Estimated by a model fitted to DFT

ML-estimated HSE06 gives Te substituting for Si and the Ti_Si substitutional defect on neighbouring sites in diamond cubic Si a pair binding energy (Te_Si(0) + Ti_Si(0) → Te_Si–Ti_Si(0)) of 0.7 eV.
ML-estimated HSE06 predicts that the Li_Ga-Sn_Ga complex in zinc-blende GaAs has a binding energy for E_F pinned at the conduction band's bottom of 0.6 eV.